# Output of a DFT surrogate for materials that may not exist (not first-principles results)

Formula; Space group; Theory; Remark; Logarithmic volume derivative of the magnetic moment
SbVP2S7; C2, No. 5; ML-r2SCAN; -; 0.1
V3Mo2In2; C2/m, No. 12; ML-r2SCAN; -; 4.8
Y2CoGe2; C2/m, No. 12; ML-r2SCAN; -; 1.5
FeSn2Ge; Cmcm, No. 63; ML-r2SCAN; -; 1.5
Gd8In7Au7; P-62m, No. 189; ML-r2SCAN; -; 0.0
La8Si8NiRu3; P-42m, No. 111; ML-r2SCAN; -; 2.0
BeFe2HgO; P1, No. 1; ML-r2SCAN; -; 0.4
Sm2Co9O13; P-1, No. 2; ML-r²SCAN+U; 4f moments left out; 0.2